Machine-learning estimates, not calculations

Task: estimate the ML-predicted HSE06 result for the Ta_Hf substitutional defect in the first coordination shell of Li at an interstitial site in monoclinic HfO2 (remark: shallow levels aren't counted).
Answer: ε(+1/0) measured down from the conduction band edge 0.91 eV

Q: What does estimated HSE06 give for Sc occupying one Ga site paired with the B_Ga substitutional defect at nearest-neighbour distance in zinc-blende GaSb?
A: The charge-neutral pair binding energy is 0.08 eV.

Task: estimate the surrogate HSE06 result for a complex of a Fe atom at an interstitial site and an extra, interstitial K atom in zinc-blende ZnSe.
Answer: stabilization energy of the pair in Fe_i(+2) + K_i(+1) → Fe_i–K_i(+3) -0.58 eV

Q: What does estimated HSE06 give for an I_O substitution paired with a strontium atom occupying a lanthanum site in hexagonal La2O3 (remark: shallow levels aren't counted)?
A: The transition level above valence band (+4/+2) is 0.56 eV.

Q: What does surrogate HSE06 give for Cl at an O site paired with an extra, interstitial Ni atom in monoclinic ZrO2 in P21/c?
A: The complex binding energy, Cl_O(+1) + Ni_i(0) → Cl_O–Ni_i(+1) is 0.37 eV.

Task: estimate the ML-predicted HSE06 result for Re on Si moving with a neighbouring V_Si in the 0 charge state in SiC (3C).
Answer: activation energy for migration 5.13 eV

Task: estimate the ML-HSE06 result for a complex of one Na atom in place of a host Sn atom and an interstitial Be atom at nearest-neighbour separation in rutile SnO2 (remark: shallow levels aren't counted).
Answer: +1/0 level, VBM-referenced 0.33 eV

Task: estimate the ML-r2SCAN result for interstitial Co atoms, q = +3 in YF3 (orthorhombic).
Answer: migration enthalpy 1.91 eV

Q: What does ML-HSE06 give for a complex of a Cl atom occupying a N site and a V_Al vacancy in wurtzite AlN in P63mc?
A: The pair binding energy (Cl_N(+2) + v_Al(-3) → Cl_N–v_Al(-1)) is 4.62 eV.

Task: estimate the surrogate HSE06 result for an interstitial F atom paired with the Na-on-Si substitution at nearest-neighbour distance in silicon (remark: shallow levels aren't counted).
Answer: +1/0 level below the conduction band minimum 0.82 eV

Q: What does surrogate HSE06 give for Nb occupying one Hf site with a single Fe atom replacing Hf as its nearest neighbour in hafnon (HfSiO4)?
A: The E_B (neutral) is 2.61 eV.

Q: What does ML-estimated r2SCAN give for the 0 state of Ru interstitial in GaN (wurtzite)?
A: The migration barrier is 1.2 eV.